README: all listed values are machine-learned estimates of what the stated method would give and should not be cited as calculations or measurements. Some random noise has been added.

Density functional theory with ML-r2SCAN puts the impurity-modified work of separation for the Nb(110)/Si-terminated X1 oxyorthosilicate-type La2SiO5(010) junction incorporating N impurities at 1.3e15 cm⁻² (remark: not checked against measurements) at 1.2 J m⁻².
Here the relaxed interfacial work of separation for a film of Sb(0001) on ruthenium diboride-type RuB2(110) with F at an areal density of 13.7 nm^-2 at the interface (remark: this method has passed no lab check, and failed one on pairs that react) is given by ML-r2SCAN+rVV10 as 0.5 J m⁻².
For the interface between Sn(100) and lithium niobate-type LiTaO3(10-10) containing 4.3 atoms/nm² of H (remark: this method failed a lab check: a work of adhesion's change between two substrates), ML-r2SCAN+rVV10 gives the relaxed work of separation (impurity left on the energetically preferred surface) as about 0.4 J m⁻².
Result for the Al(001)/TiO2(110) (rutile type) boundary decorated with an amount of C equivalent to 0.92 ML (remark: not checked against measurements), ML-r2SCAN level, relaxed work of adhesion: 0.91 J m⁻².
In ML-r2SCAN, the separation energy per unit area (after relaxation, impurity kept on the side that minimizes the energy) associated with Cu(111)/ZrO2-terminated cubic perovskite-type BaZrO3(001) with Al impurities at 1.1e15 cm⁻² between film and substrate (remark: not checked against measurements) is 0.9 J m⁻².
For the Pt(111)/CuAl2-type Ni2B(101) stack with 11.5 atoms/nm² of B between the layers (remark: not checked against measurements), ML-r2SCAN gives the relaxed work of separation as about 3.45 J m⁻².
The table lists the ML-r2SCAN+rVV10 work of adhesion (energy per area to part the interface into relaxed surfaces, leaving the impurity where the energy is lower) for an interface holding 9.0e14 atoms/cm² of B between Ir(111) and orthorhombic perovskite-type CaSnO3(001) (remark: this method failed a lab check: a work of adhesion's change between two substrates) as about 3.3 J m⁻².
The impurity-modified work of separation obtained with ML-r2SCAN for an overlayer of RuAl(110) on ZrO2(111) (baddeleyite type) with an amount of S equivalent to 0.12 ML at the buried interface (remark: not checked against measurements) is 0.6 J m⁻².
This section concerns Co(0001) on CrB-type VB(111) with N at an areal density of 5.7 nm^-2 trapped beneath the film (remark: not checked against measurements), whose interfacial work of separation (both surfaces relaxed, impurity retained by the one that binds it more strongly) in ML-r2SCAN is 4.10 J m⁻².
In the ML-r2SCAN+rVV10 description of Ta(110) on B-type pentoxide-type Nb2O5(111) with 1/2 ML of Cl trapped beneath the film (remark: this method failed a lab check: a work of adhesion's change between two substrates), the relaxed separation work is about 0.5 J m⁻².
Here the relaxed work of separation (impurity left on the energetically preferred surface) for Pd(111) in contact with monoclinic tungsten trioxide-type WO3(010) across an interface containing 9.0e14 atoms/cm² of Cl (remark: not checked against measurements) is given by ML-r2SCAN as 0.1 J m⁻².
Evaluating the work of separation (relaxed, with the impurity staying on whichever surface gives the lower energy) for the Ru(0001)/rhombohedral perovskite-type LaAlO3(10-10) interface with C at an areal density of 7.9 nm^-2 (remark: not checked against measurements) with ML-r2SCAN gives 1.06 J m⁻².
According to ML-r2SCAN, the relaxed adhesion energy (work per area to split the interface, minimized over which surface keeps the impurity) for the Mo(110)/rock salt-type NaCl(110) interface after the addition of Cl at a dose of 1.4e15 cm^-2 (remark: not checked against measurements) equals 0.2 J m⁻².
The ML-r2SCAN result for the work of separation of the interface between In(101) and B-terminated aluminium diboride-type MgB2(0001) containing 9.5 atoms/nm² of Cr (remark: not checked against measurements) is 2.42 J m⁻².
For Ta(110) on N-terminated ε-Fe2N-type Ta2N(-12-11) with 7.8e14 C atoms per square centimetre trapped beneath the film (remark: not checked against measurements), the relaxed work of separation (impurity left on the energetically preferred surface) expected from ML-r2SCAN is 4.0 J m⁻².
The table lists the ML-r2SCAN+rVV10 film-substrate work of separation (including relaxation, with the impurity remaining on the surface where it is more stable) for the Ir(111)-on-wurtzite-type GaN(10-10) interface carrying Ti at a dose of 1.1e15 cm^-2 (remark: this method failed its lab check) as 3.5 J m⁻².
